Surrogate-model predictions

{"compound": "Fe2P-type Pd₂Si(10-10)/cubic InSb(110)", "method": "ML-predicted r2SCAN+rVV10", "remark": "this method failed a lab check: work of separation", "work of separation [J m-2]": 1.56}
{"compound": "face-centered cubic Th(111)/hexagonal Ta₂GaC(0001)", "method": "ML-predicted r2SCAN+rVV10", "work of separation [J m-2]": 3.65}
{"compound": "P42/mnm MnO2(110) on F-43m NbRuSb(110)", "method": "ML-predicted r2SCAN+rVV10", "work of separation [J m-2]": 2.62}
{"compound": "rhombohedral ZnSnF₆(01-12)/rhombohedral Ga₂O₃(01-12)", "method": "ML-predicted r2SCAN+rVV10", "work of separation [J m-2]": 1.03}
{"compound": "cubic Ge(100)/β-BaCu₄S₃(010)", "method": "ML-predicted r2SCAN+rVV10", "work of separation [J m-2]": 0.89}
{"compound": "Pa-3 PtAs2(100) on Fm-3m Xe(100)", "method": "ML-predicted r2SCAN+rVV10", "work of separation [J m-2]": 0.18}
{"compound": "TiSi₂(010) (Cmcm)/orthorhombic Cd₂GeAs₄(001)", "method": "ML-predicted r2SCAN+rVV10", "remark": "this method failed a lab check: work of separation", "work of separation [J m-2]": 1.73}
{"compound": "Fd-3m CoAl2O4(100) on Fm-3m NaBr(100)", "method": "ML-predicted r2SCAN+rVV10", "work of separation [J m-2]": 0.86}
{"compound": "B2 TmTl(111)/γ-Ni(110)", "method": "ML-predicted r2SCAN+rVV10", "work of separation [J m-2]": 3.37}
{"compound": "trigonal Sc₂C(0001)/hexagonal Zr₅Ge₃(10-10)", "method": "ML-predicted r2SCAN+rVV10", "work of separation [J m-2]": 3.01}
{"compound": "tetragonal FePt(100)/face-centered cubic Au(100)", "method": "ML-predicted r2SCAN+rVV10", "work of separation [J m-2]": 3.57}
{"compound": "Pm-3m YZn(110) on Im-3m V(110)", "method": "ML-predicted r2SCAN+rVV10", "work of separation [J m-2]": 3.17}
{"compound": "cubic TaN(100)/hexagonal PdTe(0001)", "method": "ML-predicted r2SCAN+rVV10", "work of separation [J m-2]": 1.88}
{"compound": "P-62m TaN(10-10) on P42/mnm CoGa3(111)", "method": "ML-predicted r2SCAN+rVV10", "work of separation [J m-2]": 2.93}
{"compound": "tetragonal CoSn₂(100)/hexagonal AlB₂(0001)", "method": "ML-predicted r2SCAN+rVV10", "work of separation [J m-2]": 1.43}
{"compound": "orthorhombic antiperovskite Ba₃GeO(010)/anticotunnite Cs₂S(100)", "method": "ML-predicted r2SCAN+rVV10", "work of separation [J m-2]": 0.62}
{"compound": "P63/mmc Be(0001) on P6/mmm YCu5(10-10)", "method": "ML-predicted r2SCAN+rVV10", "work of separation [J m-2]": 2.86}
{"compound": "rhombohedral NiS(11-20)/rock-salt NbN(100)", "method": "ML-predicted r2SCAN+rVV10", "work of separation [J m-2]": 1.79}
{"compound": "monoclinic TaTe₂(20-1)/tetragonal Ta₅Ge₃(110)", "method": "ML-predicted r2SCAN+rVV10", "work of separation [J m-2]": 1.71}
{"compound": "hexagonal Tm(10-10)/tetragonal Sr₃Ti₂O₇(001)", "method": "ML-predicted r2SCAN+rVV10", "remark": "this method failed a lab check: work of separation", "work of separation [J m-2]": 1.72}
{"compound": "Fd-3m C(111) on Fm-3m KBr(110)", "method": "ML-predicted r2SCAN+rVV10", "work of separation [J m-2]": 0.32}
{"compound": "hexagonal TiB₂(10-12)/tetragonal Ba₂HfS₄(001)", "method": "ML-predicted r2SCAN+rVV10", "remark": "this method failed a lab check: work of separation", "work of separation [J m-2]": 1.42}
{"compound": "tetragonal Sr₂Nb₅O₉(001)/tetragonal Ba₂Nb₅O₉(001)", "method": "ML-predicted r2SCAN+rVV10", "work of separation [J m-2]": 2.69}
{"compound": "hexagonal Co(10-10)/hexagonal CaIn₂P₂(10-10)", "method": "ML-predicted r2SCAN+rVV10", "remark": "this method failed a lab check: work of separation", "work of separation [J m-2]": 1.66}
{"compound": "cubic NbO(100)/tetragonal Ti₄O₅(100)", "method": "ML-predicted r2SCAN+rVV10", "work of separation [J m-2]": 3.19}
{"compound": "orthorhombic MoGe₂(101)/tetragonal Nb₅Se₄(110)", "method": "ML-predicted r2SCAN+rVV10", "work of separation [J m-2]": 1.82}
{"compound": "monoclinic Ta₂Se₃(10-1)/cubic ZnSe(110)", "method": "ML-predicted r2SCAN+rVV10", "remark": "this method failed a lab check: work of separation", "work of separation [J m-2]": 0.31}
{"compound": "FeSi-type PdGa(100)/cubic NbC(100)", "method": "ML-predicted r2SCAN+rVV10", "work of separation [J m-2]": 1.67}
{"compound": "α-B₆O(0001)/cubic Na₂S(111)", "method": "ML-predicted r2SCAN+rVV10", "work of separation [J m-2]": 0.42}
{"compound": "Pnma NiGe(001) on Pca21 HfO2(100)", "method": "ML-predicted r2SCAN+rVV10", "remark": "this method failed a lab check: work of separation", "work of separation [J m-2]": 0.91}
{"compound": "cubic RhSi(100)/hexagonal Zr(0001)", "method": "ML-predicted r2SCAN+rVV10", "work of separation [J m-2]": 3.97}
{"compound": "rhombohedral BiI₃(01-12)/orthorhombic LaAsTe(001)", "method": "ML-predicted r2SCAN+rVV10", "work of separation [J m-2]": 0.83}